Approximate values: calculated results with some random noise added.

If you need the metastable transition level above valence band (-1/-2) for the (Na$_\text{Sn}$–Ga$_\text{Sn}$) defect complex in alpha-SnO (P4/nmm), approximate DFT-r2SCAN gives -0.51 eV.
Turning to B on Si's site next to O on N's site in beta-Si3N4 (P63/m), the approximate DFT-HSE06 metastable transition level above valence band (0/-1) amounts to about 5.83 eV.
As for the (Sr$_\text{Hf}$–Ba$_\text{Hf}$) defect complex in monoclinic HfO$_{2}$, the metastable transition level above valence band (-3/-4) with approximate DFT-r2SCAN comes out at about 0.8 eV.
Density functional theory with approximate DFT-HSE06 puts the metastable transition level above valence band (0/-1) for Cl on O's site next to Sr on Zr's site in monoclinic ZrO2 (P21/c) at about 0.85 eV.
Modelling V$_\text{O}$ in tetragonal O4 Si1 Zr1 (I4$_{1}$/amd) with approximate PBE0, one finds that the metastable transition level above valence band (+2/+1) is 4.10 eV.
For Sr on Hf's site in HfO2 (Pca21), we find the approximate PBE0 metastable transition level above valence band (0/-1) to be about 1.7 eV.
Result for the (Ge$_\text{Al}$–Ge$_\text{Al}$) defect complex in alpha-Al$_{2}$O$_{3}$ (R$\bar{3}$c), approximate DFT-r2SCAN level, metastable transition level above valence band (0/-1): about 5.9 eV.
The approximate DFT-r2SCAN metastable transition level above valence band (0/-1) for the (V$_\text{Zn}$–Al$_\text{Ga}$) defect complex in monoclinic Ga1 In1 O4 Zn1 (P2/m, an ordered alloy) (remark: the host may rearrange around Al_Ga–v_Zn(0); Al_Ga–v_Zn can rearrange into a lower defect) is 0.17 eV.
Result for N on O's site next to a vacancy of La in hexagonal La2O3 (P-3m1), approximate DFT-HSE06 level, metastable transition level above valence band (+3/+2): about 2.1 eV.
Approximate DFT-r2SCAN predicts the metastable transition level above valence band (-1/-2) for the (V$_\text{O}$–V$_\text{Hf}$) defect complex in hafnon (HfSiO$_{4}$) to be about 0.2 eV.
For the (O$_\text{i}$–Si$_\text{Zr}$) defect complex in baddeleyite (ZrO$_{2}$), approximate DFT-r2SCAN gives the metastable transition level above valence band (-1/-2) as about 0.89 eV.
For a system consisting of the (N$_\text{O}$–Ca$_\text{Al}$) defect complex in alpha-Al$_{2}$O$_{3}$ (remark: Ca_Al–N_O(+4) can rearrange into a lower defect; Ca_Al–N_O(+4) may not be converged; the host may rearrange around Ca_Al–N_O(+4)), the approximate DFT-r2SCAN metastable transition level above valence band (+4/+3) is about -0.9 eV.
For S$_\text{O}$ in β-Ga$_{2}$O$_{3}$, the approximate DFT-r2SCAN metastable transition level above valence band (+2/+1) is 1.33 eV.
At the approximate DFT-r2SCAN level, the metastable transition level above valence band (+2/+1) for the (H$_\text{i}$–C$_\text{O}$) defect complex in alpha-Al$_{2}$O$_{3}$ is about 1.3 eV.
If approximate DFT-HSE06 is used for the (H$_\text{i}$–Zr$_\text{La}$) defect complex in A-La$_{2}$O$_{3}$, the resulting metastable transition level above valence band (0/-1) is 4.8 eV.
Based on approximate DFT-HSE06, the metastable transition level above valence band (0/-1) for the (N$_\text{i}$–S$_\text{O}$) defect complex in monoclinic HfO$_{2}$ (P2$_{1}$/c) (remark: S_O–N_i(0) can rearrange into a lower defect; S_O–N_i(-1) can rearrange into a lower defect; S_O–N_i can rearrange into a lower defect; a level of S_O–N_i may be missing) is estimated at 2.3 eV.
The approximate DFT-HSE06 number for the metastable transition level above valence band (+7/+6) of the (W$_\text{Hf}$–C$_\text{O}$) defect complex in monoclinic HfO$_{2}$ (remark: the host may rearrange around C_O–W_Hf(+7); C_O–W_Hf(+7) may not be converged; C_O–W_Hf can rearrange into a lower defect) is 1.93 eV.
System: the (Si$_\text{Hf}$–F$_\text{O}$) defect complex in orthorhombic Hf1 O2 (Pca2$_{1}$) (remark: some electrons of F_O–Si_Hf(-5) may be the host's own; F_O–Si_Hf(-5) may not be converged; the host may rearrange around F_O–Si_Hf(-5)); functional: approximate DFT-r2SCAN; metastable transition level above valence band (-4/-5): 4.76 eV.
